Surrogate-model predictions

Sc(0001) on top of rutile-structured IrO2(101); surrogate r2SCAN+rVV10 (remark: this method has passed no lab check, and failed one on pairs that react); interface separation energy: 6.74 J m⁻²
cubic Pt(100)/hexagonal BeO(10-10); surrogate r2SCAN+rVV10 (remark: this method failed a lab check: work of separation); work of separation per unit area: 1.33 J m⁻²
cubic LaPt2(111)/trigonal Ba5Nb4O15(0001); surrogate r2SCAN+rVV10 (remark: this method failed a lab check: work of separation); work of separation per unit area: 2.05 J m⁻²
tetragonal NbAs(001)/orthorhombic K2Se3(010); surrogate r2SCAN+rVV10 (remark: this method failed a lab check: work of separation); work of separation per unit area: 3.02 J m⁻²
cubic PdCu3(100)/orthorhombic PdSe2(001); surrogate r2SCAN+rVV10 (remark: this method failed a lab check: work of separation); work of separation per unit area: 1.6 J m⁻²
rhombohedral NaInSe2(11-20)/tetragonal LaOF(100); surrogate r2SCAN+rVV10; work of separation per unit area: 0.97 J m⁻²
Au(111) on top of FeB-structured ZrSi(111); surrogate r2SCAN+rVV10 (remark: this method has passed no lab check, and failed one on pairs that react); interface separation energy: 2.77 J m⁻²
orthorhombic Ru5Si3(010)/hexagonal WS2(0001); surrogate r2SCAN+rVV10 (remark: this method failed a lab check: work of separation); work of separation per unit area: 0.95 J m⁻²
orthorhombic K2PtS2(011)/tetragonal Th2N2Te(101); surrogate r2SCAN+rVV10; work of separation per unit area: 0.59 J m⁻²
AgMg(110) on top of Ca-terminated orthorhombic perovskite-structured CaZrO3(010); surrogate r2SCAN+rVV10 (remark: this method failed a lab check: a work of adhesion's change between two substrates); interface separation energy: 0.99 J m⁻²
hexagonal Re(10-10)/hexagonal Ti3Al(10-10); surrogate r2SCAN+rVV10; work of separation per unit area: 6 J m⁻²
CoAl(110) on top of rhombohedral trifluoride-structured AlF3(11−20); surrogate r2SCAN+rVV10 (remark: this method failed a lab check: a work of adhesion's change between two substrates); interface separation energy: 0.46 J m⁻²
cubic PrMg2(111)/hexagonal Cr2AlC(0001); surrogate r2SCAN+rVV10; work of separation per unit area: 3.2 J m⁻²
hexagonal La(0001)/tetragonal MoB(001); surrogate r2SCAN+rVV10; work of separation per unit area: 3.2 J m⁻²
CuZn(110) on V2C(110) (ζ-Fe2N structure); surrogate r2SCAN+rVV10 (remark: this method has passed no lab check, and failed one on pairs that react); interface separation energy: 3.28 J m⁻²
hexagonal Ti2AlN(0001)/cubic Ag(110); surrogate r2SCAN+rVV10; work of separation per unit area: 3.09 J m⁻²
cubic NdZn(100)/monoclinic AlNbO4(20-1); surrogate r2SCAN+rVV10 (remark: this method failed a lab check: work of separation); work of separation per unit area: 2.03 J m⁻²
hexagonal WC(10-10)/monoclinic NdS2(010); surrogate r2SCAN+rVV10 (remark: this method failed a lab check: work of separation); work of separation per unit area: 1.48 J m⁻²
cubic VH2(110)/hexagonal MoP(10-10); surrogate r2SCAN+rVV10; work of separation per unit area: 2.7 J m⁻²
P6/mmm YGa2(0001) on I4/mmm Ba2HfS4(001); surrogate r2SCAN+rVV10 (remark: this method failed a lab check: work of separation); work of separation per unit area: 1.2 J m⁻²
tetragonal WB(001)/tetragonal ZnSb2O6(100); surrogate r2SCAN+rVV10 (remark: this method failed a lab check: work of separation); work of separation per unit area: 2.04 J m⁻²
orthorhombic Sb2S3(100)/orthorhombic SrTa2O6(100); surrogate r2SCAN+rVV10; work of separation per unit area: 0.57 J m⁻²
hexagonal Lu(0001)/tetragonal NbP(101); surrogate r2SCAN+rVV10; work of separation per unit area: 4.32 J m⁻²
hexagonal NbN(10-10)/rhombohedral Bi3Se4(0001); surrogate r2SCAN+rVV10; work of separation per unit area: 0.35 J m⁻²
orthorhombic Sr2Nb2O7(010)/cubic GaAs(100); surrogate r2SCAN+rVV10; work of separation per unit area: 0.73 J m⁻²
trigonal MgBe2N2(0001)/orthorhombic SnS(100); surrogate r2SCAN+rVV10; work of separation per unit area: 0.36 J m⁻²
rhombohedral Mo3Te4(01-12)/cubic V(111); surrogate r2SCAN+rVV10; work of separation per unit area: 2.73 J m⁻²
Os(0001) on top of Al-terminated 211 MAX-structured Ti2AlC(0001); surrogate r2SCAN+rVV10 (remark: this method has passed no lab check, and failed one on pairs that react); interface separation energy: 4.46 J m⁻²
monoclinic CuAl(001)/hexagonal TaSi2(0001); surrogate r2SCAN+rVV10; work of separation per unit area: 3.29 J m⁻²
orthorhombic MgNb2O6(100)/tetragonal CuBS2(103); surrogate r2SCAN+rVV10; work of separation per unit area: 0.83 J m⁻²
P6/mmm TiB2(10-12) on Pbcn W2C(101); surrogate r2SCAN+rVV10; work of separation per unit area: 4.92 J m⁻²
cubic Co2FeAl(111)/cubic BAs(110); surrogate r2SCAN+rVV10 (remark: this method failed a lab check: work of separation); work of separation per unit area: 2.84 J m⁻²